A fitted model's guesses for possibly hypothetical materials (not simulated directly):

ML-r²SCAN+rVV10 with HSE06 band edges gives P-3m1 Sc2C(0001) on Pnma SrZrO3(001) (remark: this method failed a lab check) an electron injection barrier of 0.4 eV.